These calculated values have been blurred a little, so none is exact.

The approximate r²SCAN data give the upper limit of the migration energy for three-dimensional diffusion for Na interstitial migration in ZrO2 (P2_1/c, monoclinic, q = +1) as about 2.5 eV.
Approximate r²SCAN puts the ΔE_seg (bulk Ge → interface) for substitutional S on the Ge site at the GaAs/Ge(110) interface (1.46×10¹⁴ per cm²) (remark: another sort of site lies lower) at -0.51 eV.
This section concerns Co migration by the vacancy mechanism in Ir (Fm-3m, fcc, on Ir's site, paired with a vacancy of Ir), whose E_a for diffusion in approximate r²SCAN is 4.22 eV.
System: the In–vacancy pair moving on the B sublattice in BN (F-43m, zinc-blende, q = -3); functional: approximate HSE; three-dimensional migration energy: 3.5 eV.
Within approximate r²SCAN+rVV10 with HSE06 band edges, the Φ_Bn for Fm-3m Cu(111) on Imma Ca3GeO(121) (remark: this method failed a lab check: a barrier's change between two metals on one substrate) comes to about 1.4 eV.
Question: For Sb in place of P at the interface of In0.5Al0.5P on In0.5Ga0.5P(001) (1.55×10¹⁴ per cm²), what is the band offset shift (In0.5Al0.5P − In0.5Ga0.5P) in approximate HSE? Answer: about 0.0 eV.
Here the E_b (neutral defects, energy released on pairing) for a defect pair of Be incorporated on the Ga sublattice and Ge incorporated on the Ga sublattice (BeGa–GeGa) in GaN is given by approximate HSE as about 3.73 eV.
With approximate r²SCAN, the highest saddle-point energy for solute jumps for the Co–vacancy pair moving on the W sublattice in W is about 0.4 eV.
The predicted unrelaxed W_sep for the interface between crystalline Zr3Nb and amorphous ZrO2, interfacial oxygen 4.5 nm⁻² (remark: a learned potential made the glass), using approximate r²SCAN, is 4.09 J/m².
The E_b (Fermi level in the middle of the gap, energy released on pairing) obtained with approximate HSE for a defect pair of Al incorporated on the Zn sublattice and N incorporated on the O sublattice (AlZn–NO) in ZnO is about 0.62 eV.
The approximate r²SCAN result for the E_b ((Ga_Si-Se_Si) (q = +1) from Ga_Si (q = -1) + Se_Si (q = +2), energy released on pairing) of a defect pair of a substitutional Ga dopant and a substitutional Se dopant (GaSi–SeSi) in Si is 1.63 eV.
